Machine-learning estimates, not calculations

With estimated HSE06, we obtain for a complex of Be on the B site and Al on the B site in cubic boron arsenide (F-43m, cubic) (remark: shallow levels aren't counted) a transition level above valence band (0/-1) of 0.12 eV.
Calculations on Na on Ga's site next to interstitial Ni in wurtzite GaN (P63mc) with surrogate HSE06 (remark: shallow levels aren't counted) yield a transition level above valence band (+1/0) of 0.5 eV.
Calculations on the La–vacancy pair moving on the Zn sublattice in zinc oxide (singly negative) with ML-estimated HSE06 yield a migration barrier of 1.63 eV.
Calculations on a complex of interstitial Be and Zr on the Zn site in zinc-blende ZnS (F-43m, cubic) with ML-HSE06 yield a binding energy (positive if they attract) (Fermi level at the conduction band's bottom) of 0.63 eV.
Calculations on Al on Ti's site next to Si on Ti's site in rutile TiO2 (P42/mnm) with estimated HSE06 yield a binding energy (positive if they attract) (Al_Ti(-1) + Si_Ti(0) → Al_Ti–Si_Ti(-1)) of 0.06 eV.
With ML-estimated HSE06, we obtain for Se on As's site next to a vacancy of Ga in CuAu-I ordered InGaAs2 (P-4m2) (an ordered alloy) (remark: shallow levels aren't counted) a transition level below conduction band (-1/-2) of 0.29 eV.
With estimated HSE06, we obtain for I on Ge's site next to Sn on Ge's site in diamond-cubic Ge (Fd-3m) a binding energy (positive if they attract) (I_Ge(+2) + Sn_Ge(0) → I_Ge–Sn_Ge(+2)) of 0.18 eV.
Calculations on Pd on Si's site next to interstitial Mn in diamond cubic Si (Fd-3m) with ML-HSE06 yield a binding energy (positive if they attract) (Pd_Si(-1) + Mn_i(0) → Pd_Si–Mn_i(-1)) of 1.43 eV.
Calculations on Cl on C's site next to interstitial Li in C (Fd-3m) with ML-estimated HSE06 yield a binding energy (positive if they attract) (between neutral defects) of 3.98 eV.
With estimated HSE06, we obtain for a complex of interstitial F and S on the O site in romarchite (tin monoxide) (remark: shallow levels aren't counted) a transition level above valence band (+1/-1) of 0.24 eV.
Calculations on a complex of interstitial Co and Sr on the In site in c-indium oxide with ML-HSE06 (remark: shallow levels aren't counted) yield a transition level above valence band (+1/0) of 2.37 eV.
With surrogate HSE06, we obtain for a complex of interstitial N and Ba on the Hf site in baddeleyite-type hafnium oxide a binding energy (positive if they attract) (Ba_Hf(-1) + N_i(+2) → Ba_Hf–N_i(+1)) of 1.99 eV.
Calculations on Al on Si's site next to Ge on Si's site in HfSiO4 (I41/amd) with ML-HSE06 yield a binding energy (positive if they attract) (Al_Si(-1) + Ge_Si(-2) → Al_Si–Ge_Si(-3)) of -0.47 eV.
With estimated HSE06, we obtain for a complex of W on the B site and Cd on the B site in hexagonal boron nitride (remark: shallow levels aren't counted) a transition level above valence band (+2/+1) of 1.66 eV.
Calculations on a complex of interstitial K and Zr on the Al site in θ-alumina (C2/m, monoclinic) with ML-estimated HSE06 yield a binding energy (positive if they attract) (Zr_Al(-1) + K_i(+1) → Zr_Al–K_i(0)) of 1.13 eV.
Calculations on Mn diffusing interstitially in 3C-silicon carbide (net charge 0) with ML-predicted r²SCAN yield a migration barrier of 1.93 eV.